Calculated results with some random noise added

Task: estimate the approximate HSE result for the vacancy-H pair (v$_\text{Hf}$–H$_\text{i}$) in Hf1 O4 Zr1 (space group Pc, No. 7) (ordered alloy structure) (remark: the host may rearrange around v_Hf–H_i(0)).
Answer: trap level E$_{t}$ − E$_{v}$ (0/−1) 1.8 eV

Task: estimate the approximate HSE result for the H-O pair (H$_\text{i}$–O$_\text{i}$) in bixbyite In$_{2}$O$_{3}$.
Answer: trap level E$_{t}$ − E$_{v}$ (+2/+1) 0.4 eV

Q: What does approximate HSE give for the C-C pair (C$_\text{B}$–C$_\text{B}$) in h-BN (space group P6$_{3}$/mmc, No. 194)?
A: The trap level E$_{t}$ − E$_{v}$ (+2/+1) is 3.14 eV.

Task: estimate the approximate HSE result for S on Si's site next to interstitial Ni in diamond cubic Si (space group Fd-3m) (remark: S_Si–Ni_i(-1) has rearranged away from the named sites).
Answer: trap level E$_{t}$ − E$_{v}$ (0/−1) 1.27 eV

Q: What does approximate HSE give for the Hf-H pair (Hf$_\text{Si}$–H$_\text{i}$) in alpha-quartz SiO$_{2}$ (space group P3$_{2}$21, No. 154)?
A: The trap level E$_{t}$ − E$_{v}$ (+1/−1) is 4.19 eV.

Q: What does approximate HSE give for the Sr-W pair (Sr$_\text{Hf}$–W$_\text{Hf}$) in monoclinic HfO$_{2}$ (remark: the host may rearrange around Sr_Hf–W_Hf(+2))?
A: The trap level E$_{t}$ − E$_{v}$ (+2/0) is 0.29 eV.

Task: estimate the approximate HSE result for the Ca-N pair (Ca$_\text{Zr}$–N$_\text{O}$) in monoclinic ZrO$_{2}$ (space group P2$_{1}$/c, No. 14) (remark: the host may rearrange around Ca_Zr–N_O(0); Ca_Zr–N_O(-1) has rearranged away from the named sites; the host may rearrange around Ca_Zr–N_O(-1)).
Answer: trap level E$_{t}$ − E$_{v}$ (0/−1) 2.32 eV

Q: What does approximate HSE give for S on N's site next to S on N's site in wurtzite AlN (space group P63mc)?
A: The trap level E$_{t}$ − E$_{v}$ (+1/0) is 5.03 eV.

Task: estimate the approximate HSE result for the In-Zn pair (In$_\text{Ga}$–Zn$_\text{Ga}$) in β-Ga$_{2}$O$_{3}$ (space group C2/m, No. 12).
Answer: trap level E$_{t}$ − E$_{v}$ (0/−1) 1.06 eV

Q: What does approximate HSE give for a vacancy of Al next to a vacancy of O in θ-Al2O3 (space group C2/m)?
A: The trap level E$_{t}$ − E$_{v}$ (−1/−2) is 4.83 eV.

Task: estimate the approximate HSE result for Mg on Si's site next to Si on C's site in 4H-SiC (space group P63mc).
Answer: trap level E$_{t}$ − E$_{v}$ (+3/0) 0.9 eV

Task: estimate the approximate HSE result for the N-Si pair (N$_\text{O}$–Si$_\text{Al}$) in rhombohedral LaAlO$_{3}$ (remark: N_O–Si_Al(+5) may not be converged).
Answer: trap level E$_{t}$ − E$_{v}$ (+5/+4) 0.2 eV

Task: estimate the approximate HSE result for the B-P pair (B$_\text{Si}$–P$_\text{Si}$) in β-Si$_{3}$N$_{4}$ (space group P6$_{3}$/m, No. 176).
Answer: trap level E$_{t}$ − E$_{v}$ (0/−2) 4.44 eV

Task: estimate the approximate HSE result for the Al-F pair (Al$_\text{Ti}$–F$_\text{O}$) in anatase TiO$_{2}$.
Answer: trap level E$_{t}$ − E$_{v}$ (+1/0) 0.98 eV

Q: What does approximate HSE give for a N-on-O antisite defect in sinoite (Si$_{2}$N$_{2}$O)?
A: The trap level E$_{t}$ − E$_{v}$ (+1/0) is 0.65 eV.

Q: What does approximate HSE give for the Al-N pair (Al$_\text{C}$–N$_\text{C}$) in diamond (C)?
A: The trap level E$_{t}$ − E$_{v}$ (0/−1) is 5.19 eV.

Task: estimate the approximate HSE result for a C-for-O substitution in A-La$_{2}$O$_{3}$ (remark: the host may rearrange around C_O(+4); the host may rearrange around C_O(+2)).
Answer: trap level E$_{t}$ − E$_{v}$ (+4/+2) 3.22 eV